Surrogate-model predictions

When interstitial As (As$_\text{i}$) diffusion in corundum alumina (3+ charge state) is calculated with estimated r²SCAN, the migration barrier is 2.94 eV. We ran estimated HSE06 on F replacing O neighboring Re replacing Hf in monoclinic hafnium oxide and found that its pairing energy for F$_\text{O}^{0}$ + Re$_\text{Hf}^{2-}$ -> (F$_\text{O}$-Re$_\text{Hf}$)$^{2-}$ (energy released on pairing) is 0.88 eV.